Estimates for ideal, clean interfaces

| Compound | Functional | Remark | W_sep [J/m^2] |
|---|---|---|---|
| hexagonal AlN (10-10) on cubic K2O (111) | surrogate r²SCAN+rVV10 | - | 0.87 |
| rhombohedral BaSiF6 (11-20) on rhombohedral Sb2Te2Se (0001) | surrogate r²SCAN+rVV10 | - | 0.19 |
| cubic YB12 (111) on rhombohedral Pt2Te3 (0001) | surrogate r²SCAN+rVV10 | - | 1.03 |
| tetragonal BaNb4O6 (001) on hexagonal MoSe2 (0001) | surrogate r²SCAN+rVV10 | this method failed a lab check: work of separation | 0.78 |
| orthorhombic W2C (010) on C40 NbGe2 (10-10) | surrogate r²SCAN+rVV10 | - | 4.16 |
| cubic RbBr (100) on orthorhombic Si2CN4 (100) | surrogate r²SCAN+rVV10 | - | 0.4 |
| Pnma ZrGe(110) on P63/mmc GaSe(0001) | surrogate r²SCAN+rVV10 | this method failed a lab check: work of separation | 0.49 |
| Ta (110)/β-silicon nitride-type Si3N4 (0001) | surrogate r²SCAN+rVV10 | this method failed its lab check | 3.6 |
| L12 NbRh3 (110) on monoclinic BiO2 (100) | surrogate r²SCAN+rVV10 | this method failed a lab check: work of separation | 3.85 |
| tetragonal NbAs (103) on rhombohedral RbSmO2 (10-14) | surrogate r²SCAN+rVV10 | this method failed a lab check: work of separation | 0.95 |
| body-centered tetragonal In (101) on hexagonal NdGa2 (10-11) | surrogate r²SCAN+rVV10 | - | 1.59 |
| Zr (0001)/Na2O (111) | surrogate r²SCAN+rVV10 | this method failed a lab check: a work of adhesion's change between two substrates | 0.7 |
| monoclinic Sr2B2O5 (001) on perovskite YScO3 (100) | surrogate r²SCAN+rVV10 | - | 1.41 |
| cubic MgSe (100) on cubic SrN2O6 (100) | surrogate r²SCAN+rVV10 | - | 0.37 |
| I41/amd Mo2N(001) on Pm-3m RuAl(110) | surrogate r²SCAN+rVV10 | - | 3.92 |
| ε-GaSe (0001) on A-type Nd2O3 (0001) | surrogate r²SCAN+rVV10 | - | 0.38 |